Estimates for ideal, clean interfaces

Pb(001) on top of brookite-structured TiO$_2$(001) / surrogate r2SCAN+rVV10 (remark: this method failed a lab check: a work of adhesion's change between two substrates) / work of separation (WoS): 0.44 J m-2
Im-3m Nb(110) on P-4m2 Ga2AsP(100) [zincblende (110)] / surrogate r2SCAN+rVV10 (remark: this method failed a lab check: work of separation) / work of interfacial separation: 2.65 J m-2
hexagonal WC(10$\bar{1}$0) grown on cubic HfPdSn(110) / surrogate r2SCAN+rVV10 (remark: this method failed a lab check: work of separation) / work of interfacial separation: 3.47 J m-2
orthorhombic GdGaO$_3$(001) grown on orthorhombic CaSnO$_3$(001) / surrogate r2SCAN+rVV10 / work of interfacial separation: 3.45 J m-2
cubic V$_3$Ge(111) grown on cubic TiW(111) [bcc (111)] / surrogate r2SCAN+rVV10 / work of interfacial separation: 4.97 J m-2
Im-3m Fe(110) on P4/mbm Nb3B2(111) / surrogate r2SCAN+rVV10 / work of interfacial separation: 4.99 J m-2
hexagonal La(0001) grown on cubic Ir(110) / surrogate r2SCAN+rVV10 / work of interfacial separation: 4.81 J m-2
cubic YPt$_2$(110) grown on orthorhombic GdAlO$_3$(001) / surrogate r2SCAN+rVV10 (remark: this method failed a lab check: work of separation) / work of interfacial separation: 2.24 J m-2
hexagonal TaSi$_2$(0001) grown on cubic Fe$_3$Al(110) / surrogate r2SCAN+rVV10 / work of interfacial separation: 4.28 J m-2
cubic MgCu$_2$(111) grown on hexagonal Nd(0001) / surrogate r2SCAN+rVV10 / work of interfacial separation: 2.4 J m-2
tetragonal TiAl(101) grown on orthorhombic CaCl$_2$(110) / surrogate r2SCAN+rVV10 (remark: this method failed a lab check: work of separation) / work of interfacial separation: 0.58 J m-2
tetragonal In(101) grown on tetragonal CoPt(100) / surrogate r2SCAN+rVV10 / work of interfacial separation: 2.98 J m-2
cubic Ti$_3$AlN(100) grown on tetragonal InPS$_4$(100) / surrogate r2SCAN+rVV10 (remark: this method failed a lab check: work of separation) / work of interfacial separation: 2.29 J m-2
hexagonal Pd$_2$Ge(10$\bar{1}$0) grown on cubic Rb$_2$TeCl$_6$(110) / surrogate r2SCAN+rVV10 (remark: this method failed a lab check: work of separation) / work of interfacial separation: 0.45 J m-2
hexagonal Co(10$\bar{1}$0) grown on cubic NaBr(110) / surrogate r2SCAN+rVV10 (remark: this method failed a lab check: work of separation) / work of interfacial separation: 0.79 J m-2
cubic KF(100) grown on orthorhombic Rb$_2$Se$_3$(010) / surrogate r2SCAN+rVV10 / work of interfacial separation: 0.26 J m-2
Pt(111) on CoSi2(111) (fluorite structure) / surrogate r2SCAN+rVV10 (remark: this method has passed no lab check, and failed one on pairs that react) / work of separation (WoS): 4.4 J m-2
Im-3m Ta(100) on Cmcm TaB(010) / surrogate r2SCAN+rVV10 / work of interfacial separation: 7.09 J m-2
orthorhombic RuP$_2$(010) grown on trigonal GeO$_2$(10$\bar{1}$0) / surrogate r2SCAN+rVV10 / work of interfacial separation: 2.06 J m-2
cubic ScRh$_3$(110) grown on tetragonal SnF$_4$(001) / surrogate r2SCAN+rVV10 (remark: this method failed a lab check: work of separation) / work of interfacial separation: 2.13 J m-2
HfO$_2$(001) (Pbca) grown on tetragonal ZrO$_2$(001) / surrogate r2SCAN+rVV10 / work of interfacial separation: 3.49 J m-2
cubic Nb$_3$Te(110) grown on orthorhombic Y$_3$TaO$_7$(100) / surrogate r2SCAN+rVV10 (remark: this method failed a lab check: work of separation) / work of interfacial separation: 2.37 J m-2
Al(001) on HfSi(111) (FeB structure) / surrogate r2SCAN+rVV10 (remark: this method has passed no lab check, and failed one on pairs that react) / work of separation (WoS): 2.44 J m-2
cubic Ca(110) grown on cubic TiW(110) [bcc (110)] / surrogate r2SCAN+rVV10 / work of interfacial separation: 1.87 J m-2
cubic LaPd$_3$(111) grown on orthorhombic TaNi$_3$(100) / surrogate r2SCAN+rVV10 / work of interfacial separation: 3.42 J m-2
tetragonal CrO$_2$(110) grown on orthorhombic YF$_3$(010) / surrogate r2SCAN+rVV10 (remark: this method failed a lab check: work of separation) / work of interfacial separation: 0.47 J m-2
cubic LaRh$_2$(111) grown on tetragonal YSi$_2$(001) / surrogate r2SCAN+rVV10 / work of interfacial separation: 3.36 J m-2
orthorhombic CuTe(001) grown on hexagonal PbI$_2$(0001) / surrogate r2SCAN+rVV10 (remark: this method failed a lab check: work of separation) / work of interfacial separation: 0.21 J m-2
orthorhombic Cu$_2$GeTe$_3$(121) grown on hexagonal NdGa$_2$(0001) / surrogate r2SCAN+rVV10 / work of interfacial separation: 2.16 J m-2
cubic HfN(100) grown on cubic Nb$_3$Pt(100) / surrogate r2SCAN+rVV10 / work of interfacial separation: 3.28 J m-2
hexagonal ZrB$_2$(0001) grown on tetragonal CuInS$_2$(101) / surrogate r2SCAN+rVV10 (remark: this method failed a lab check: work of separation) / work of interfacial separation: 3.33 J m-2
hexagonal CaAgP(10$\bar{1}$0) grown on SnSe(100) (Pnma) / surrogate r2SCAN+rVV10 / work of interfacial separation: 1.02 J m-2